Zr4Ni2S (C2/m, #12)
functional: ML-r2SCAN meta-GGA
average phonon frequency: 175 cm⁻¹

CsFeH4P4O14 (P-1, #2)
functional: ML-r2SCAN+U+rVV10
average phonon frequency: 683 cm⁻¹

Pr2MgHfO6 (P21/c, #14)
functional: ML-r2SCAN meta-GGA
average phonon frequency: 321 cm⁻¹

InCaF2 (R-3m, #166)
functional: ML-r2SCAN meta-GGA
average phonon frequency: 186 cm⁻¹